Estimated by a model fitted to DFT

Fe migration by the vacancy mechanism in Si in Fd-3m (diamond-cubic, on Si's site, paired with a vacancy of Si, charge +1) was studied in surrogate r2SCAN, where its migration barrier equals 1.41 eV.